# Output of a DFT surrogate for known or invented materials (not first-principles results)

We ran ML-DD-RSH-CAM on a Cu-site vacancy in Cu2MnZrSe4 (space group Pmn21, #31) (remark: further charges may be stable) and found that its transition level ε(0/-1) measured down from the CBM is 1.8 eV.
We ran ML-HSE06 on a Sb-site vacancy in Sb2SiS5 (space group P-1, #2) (remark: further charges may be stable) and found that its transition level ε(0/-1) measured down from the CBM is 1.7 eV.
We ran ML-r2SCAN+rVV10 with HSE06 band edges on Zr-site Ta in Zr3Sn2Se8 (space group C2/m, #12) (remark: further charges may be stable) and found that its transition level ε(0/-1) measured down from the CBM is 0.0 eV.
When Ta-site W in ZnLuTaO5 (space group C2/c, #15) is calculated with ML-HSE06 (remark: further charges may be stable), the transition level ε(0/-1) measured down from the CBM is 1.0 eV.